Estimates, from a fitted model

# ML-estimated ionization energy [eV]; ML-estimated atomic volume [Å³/atom]
ZrS$_{1.4}$Se$_{0.6}$ is 6.6, 23.4
TiS$_{1.02}$Se$_{0.98}$ is 6.1, 20.5
VH$_{5}$Cl$_{2}$F$_{4}$ is 6.5, 12.50
CaSbSe$_{2}$F$_{6}$ is 7.0, 18.59
ZrS0.55Se1.45 is 6.3, 24.4
CsCd$_{4}$P$_{3}$ is 3.7, 25.6
F26HfLa2Zr4 is 11.0, 14.78
Ba$_{2}$Ca$_{0.96}$Sr$_{0.04}$H$_{6}$ is 4.9, 16.03